Estimates for ideal, clean interfaces

Q: What does ML-r2SCAN+rVV10 give for Pm-3m LiTl(111) on R-3c AlF3(10-11) (remark: this method failed a lab check: work of separation)?
A: The work of separation W<sub>sep</sub> is 1.09 J/m².

Task: estimate the ML-r2SCAN+rVV10 result for MgWO<sub>4</sub>(−111) with a K(110) overlayer (remark: this method failed a lab check: a work of adhesion's change between two substrates).
Answer: work of separation W<sub>sep</sub> 0.73 J/m²

Q: What does ML-r2SCAN+rVV10 give for the orthorhombic ZnCl<sub>2</sub>(010)/tetragonal FeGa<sub>3</sub>(001) interface?
A: The work of separation W<sub>sep</sub> is 1.11 J/m².

Q: What does ML-r2SCAN+rVV10 give for V-terminated V<sub>3</sub>Si(111) with a Re(0001) overlayer (remark: this method has passed no lab check, and failed one on pairs that react)?
A: The work of separation W<sub>sep</sub> is 5.16 J/m².

Task: estimate the ML-r2SCAN+rVV10 result for the hexagonal Hf<sub>5</sub>Si<sub>3</sub>(10-10)/cubic ZnSe(110) interface (remark: this method failed a lab check: work of separation).
Answer: work of separation W<sub>sep</sub> 2.22 J/m²

Task: estimate the ML-r2SCAN+rVV10 result for Pnma SrRuO3(010) on Fm-3m Au(110).
Answer: work of separation W<sub>sep</sub> 1.5 J/m²

Task: estimate the ML-r2SCAN+rVV10 result for the hexagonal LaSeF(10-10)/cubic GaAs(110) interface.
Answer: work of separation W<sub>sep</sub> 0.43 J/m²

Q: What does ML-r2SCAN+rVV10 give for Fd-3m Ge(111) on Pnma SrY2O4(100)?
A: The work of separation W<sub>sep</sub> is 0.92 J/m².